Machine-learning estimates, not calculations

Calculations on RbAu(110) on top of Ba$_{3}$MgNb$_{2}$O$_{9}$(10-12) with ML-estimated r2SCAN+rVV10 yield a separation work of 0.78 J m-2.

With ML-estimated r2SCAN+rVV10, we obtain for WSi$_{2}$(001) on top of Ni$_{2}$Si(100) a separation work of 4.5 J m-2.

With ML-estimated r2SCAN+rVV10, we obtain for AuSn(10-10) on top of Bi$_{2}$Se$_{3}$(0001) (remark: this method failed a lab check: work of separation) a separation work of 0.41 J m-2.

With ML-estimated r2SCAN+rVV10, we obtain for Fd-3m Ti2C(100) on P42/mnm V8N(100) a separation work of 4.31 J m-2.

Calculations on Pm-3m PrHg(100) on Fm-3m TaN(100) with ML-estimated r2SCAN+rVV10 yield a separation work of 2.06 J m-2.

Calculations on GaP(111)A on top of cubic ZnS(111)B with ML-estimated r2SCAN+rVV10 yield a separation work of 2.04 J m-2.

With ML-estimated r2SCAN+rVV10, we obtain for BaAgP(0001) on top of InSb(111)A a separation work of 0.91 J m-2.

Calculations on Ru(0001) on top of Tc(0001) with ML-estimated r2SCAN+rVV10 yield a separation work of 6.23 J m-2.